These calculated values have been blurred a little, so none is exact.

Property: Schottky barrier Φn; system: MgGeP₂(101) with an Y₂C(101̄4) overlayer (remark: this method failed a lab check: a barrier's change between two metals on one substrate); approximate r2SCAN+rVV10 with HSE06 band edges value: about 0.17 eV.
For reference, the approximate r2SCAN with HSE06 band edges Schottky barrier Φn for the NiAl/AlGaN₂(0001̄) contact (remark: this method failed its lab check) is about 1.33 eV.
For the Schottky barrier Φn of the Pt/AlP(001) contact (remark: this method failed a lab check: a barrier's change between two contacts on one III–V crystal; this method failed a lab check: a barrier's change between two nitrides or other such compounds on Si or Ge), approximate r2SCAN with HSE06 band edges yields 0.96 eV.
[approximate r2SCAN with hybrid band edges] The conduction band discontinuity ΔEc (positive if higher in Zr₀.₈La₀.₂O₁.₉) for amorphous Zr0.8La0.2O1.9 on monolayer WSe2 (remark: a learned potential made the glass; this method failed its lab check) is about 1.84 eV.
The predicted Schottky barrier Φn for SiC(110) (F4̄3m) with a RuAl(110) overlayer (remark: this method failed a lab check: a barrier's change between two metals on one substrate), using approximate r2SCAN+rVV10 with HSE06 band edges, is about 0.51 eV.
The Schottky barrier Φn that approximate r2SCAN with HSE06 band edges assigns to LaPt5 on AlGaN2(10-10) (remark: this method failed its lab check) is about 2.13 eV.
The Schottky barrier Φn that approximate r2SCAN+rVV10 with HSE06 band edges assigns to Al3Sc(111) on Si3N4(10−10) (β-silicon nitride structure) is about 3.28 eV.
Within the approximate r2SCAN+rVV10 with HSE06 band edges approximation, the Schottky barrier Φn for BAs(110) with a CoSn₂(110) overlayer (remark: this method failed a lab check: a barrier's change between two metals on one substrate) takes the value 1.7 eV.
What does approximate r2SCAN with HSE06 band edges give for the Schottky barrier Φn of the NbSn₂/4H-SiC(0001) contact (remark: this method failed its lab check)? about 0.71 eV.
With exchange and correlation described by approximate r2SCAN with HSE06 band edges, the Schottky barrier Φn for the PtGe₂/c-BN(110) contact (remark: this method failed its lab check) is 2.47 eV.
Going by approximate r2SCAN with HSE06 band edges, the Schottky barrier Φn for the ScSi/AlN(101̄0) contact (remark: this method failed its lab check) should be 2.32 eV.
Based on approximate r2SCAN with HSE06 band edges, the Schottky barrier Φn for Y3Si5 on InP(110) (remark: this method failed a lab check: a barrier's change between two contacts on one III–V crystal; this method failed a lab check: a barrier's change between two nitrides or other such compounds on Si or Ge) is estimated at -0.13 eV.
We consider ferroelectric orthorhombic ZrO₂(210) with a Ni₂Ge(001) overlayer (remark: this method failed a lab check: a barrier's change between two metals on one substrate), for which the approximate r2SCAN+rVV10 with HSE06 band edges Schottky barrier Φn is about 1.8 eV.
Here the Schottky barrier Φn for P63/mmc Ti2AlN(0001) on Pmc21 AlInN2(100) [wurtzite (11-20)] (remark: this method failed a lab check: a barrier's change between two metals on one substrate) is given by approximate r2SCAN+rVV10 with HSE06 band edges as 0.54 eV.
Method: approximate r2SCAN+rVV10 with HSE06 band edges; property: Schottky barrier Φn; structure: Pb(001) on CaF2(110) (fluorite structure); value: about 4.01 eV.
